Approximate values from a learned model for possibly hypothetical materials (not simulated directly)

junction between SrTi$_{0.75}$Ge$_{0.25}$O$_3$ and Pb$_{0.5}$Ba$_{0.5}$TiO$_3$, coherently strained to (001)-oriented LaScO$_3$ by an ML model of a dielectric-dependent hybrid+SOC (remark: this method failed a lab check) => valence-band offset (SrGe$_{0.25}$Ti$_{0.75}$O$_3$ minus Ba$_{0.5}$Pb$_{0.5}$TiO$_3$) -0.49 eV
tetragonal HfO$_2$(101)/Dy$_2$O$_3$(110) interface by ML-r²SCAN+rVV10 with HSE06 band edges (remark: 4f levels left out) => valence-band offset (HfO$_2$ minus Dy$_2$O$_3$) -0.04 eV
Mo(110) on Li$_2$O(110) by ML-r²SCAN+rVV10 with HSE06 band edges => n-type Schottky barrier 2.91 eV
Ti(0001) on Sr-ended SrSnO3(010) (orthorhombic perovskite structure) by ML-r²SCAN+rVV10 with HSE06 band edges => n-type Schottky barrier -0.18 eV
GeSeTe2 (R-3m) by ML-r²SCAN+rVV10 => shear modulus μ 21.3 GPa
Ag(001) on MoO$_3$(100) by ML-r²SCAN+rVV10 with HSE06 band edges => n-type Schottky barrier 0.41 eV
Sn(101)/monolayer MoSSe (Se side down) by ML-r²SCAN+rVV10 => rigid work of separation 0.39 J m-2
BaRu$_{21}$(10-10) surface (P-62m) by ML-DFT (r2SCAN) => E$_{vac}$ − E$_F$ 3.53 eV
InSn$_2$SbSe$_5$(010) surface (Cmc2$_1$), from the bulk band edges by ML-hybrid DFT (HSE06) => valence band maximum below the vacuum level 5.27 eV
Ba2AgAsTe (P63/mmc) by ML-r²SCAN+rVV10 => E$_f$ -1.42 eV per atom
Ba$_3$SnO(100)/KNdTe$_2$(0001) by ML-r²SCAN+rVV10 with HSE06 band edges (remark: this method failed a lab check; 4f levels left out) => n-type Schottky barrier 0.36 eV
Pd on O-terminated diamond(111) by ML-DFT (r2SCAN) => specific interfacial energy -0.47 J m-2